Machine-learning estimates, not calculations

formula, space group, system, theory, migration barrier [eV]
hafnium dioxide (HfO2), P2_1/c, "Fe diffusing interstitially, monoclinic, 4+ charge state", ML-DFT (r2SCAN), 2.96